ML estimates for known or invented materials:

Calculations on orthorhombic CaLaRhGa intermetallic (Amm2, no. 38) with ML-r2SCAN meta-GGA yield an imaginary part of the dielectric constant due to interband transitions at 0.5 eV of 65.
With ML-HSE06 hybrid DFT, we obtain for monoclinic cesium tin tungsten oxide Cs$_2$SnW$_3$O$_{12}$ (C2, no. 5) an estimated direct band gap with SOC of 4.48 eV.
With ML-r2SCAN meta-GGA, we obtain for orthorhombic Al$_2$Tl$_2$Ge$_2$Se$_5$S (Cmc2$_1$, no. 36) a birefringence of 0.263.
Calculations on orthorhombic strontium arsenide SrAs$_5$ (Pnma, no. 62) with ML-r2SCAN meta-GGA yield a reflectance at 633 nm of 40.2 %.
Calculations on NpCu2Ni18Pt (P3m1) with ML-r2SCAN meta-GGA yield an abs((N_↑ − N_↓)/(N_↑ + N_↓)) at E$_F$ of 66.0 %.
Calculations on tetragonal nickel tantalum oxide Ni$_3$Ta$_2$O$_8$ (I4$_1$/a, no. 88) with ML-r2SCAN+U and HSE06 yield a largest ω$_{LO}$ among the polar modes of 825 1/cm.
With ML-r2SCAN+rVV10, we obtain for I4/mcm RbN3(112) on P-3m1 HfS2(0001) a minimum interfacial distance of 3.23 Å.
With ML-r2SCAN+rVV10 with HSE06 band edges, we obtain for Pm-3m TmTl(110) on R-3 BaSnF6(11-20) (remark: this method failed a lab check; 4f levels left out) a p-type SBH of 7.14 eV.
Calculations on Al$_2$O$_3$ (0001) (R-3c) covered by RbYS$_2$ (0001) (R-3m) with ML-r2SCAN+rVV10 with HSE06 band edges yield a band offset CBM(film) − CBM(substrate) of -2.25 eV.
With ML-r2SCAN meta-GGA, we obtain for orthorhombic TaNi$_3$ a smallest principal Drude plasma energy ħω_p of 2.84 eV.
Calculations on rhombohedral ThAl$_{12}$FeCoSn (R-3m, no. 166) with ML-r2SCAN meta-GGA yield a theoretical density of 4.78 g/cm^3.
With ML-r2SCAN meta-GGA, we obtain for NbO(PO4) (Pna21) an energy harvesting figure of merit in the optimum orientation of 0.36 GPa.
Calculations on Pnma YCrO3(100) on Pnma SrCaSn(100) with ML-r2SCAN+rVV10 yield a dipole potential step across the interface of 1.05 eV.
With ML-r2SCAN meta-GGA, we obtain for tetragonal CdSn$_2$ intermetallic (P4$_1$2$_1$2, no. 92) a magnetic moment of 0.000 Bohr magnetons per atom.
Calculations on tetragonal barium palladium bismuth sulfide Ba$_2$Pd$_4$BiS$_3$ (P-4m2, no. 115) with ML-r2SCAN meta-GGA yield a σ$_{abs}$/V for a small spherical nanoparticle in water at λ = 400–700 nm of 22.1 μm²/μm³.
Calculations on tetragonal molybdenum vanadium germanide MoV$_2$Ge (I-4, no. 82) with ML-r2SCAN meta-GGA yield an imaginary part of the dielectric constant due to interband transitions at 1.5 eV of 36.2.